Formula & Space group & Method & Hole mass [m_e] \\
\hline
C$_{15}$H$_{13}$Cl$_3$O$_5$ & P$\bar{1}$ & ML-r2SCAN+rVV10 & 9 \\